Estimates for ideal, clean interfaces

Crystal  Functional  Remark  Ideal work of separation [J/m2]
hexagonal NiAs(10-10)/rhombohedral Ba3P2O8(0001) stack  ML-estimated r2SCAN+rVV10  this method failed a lab check: work of separation  0.36
Pa-3 FeS2(100) on Cmce P(010)  ML-estimated r2SCAN+rVV10  -  0.35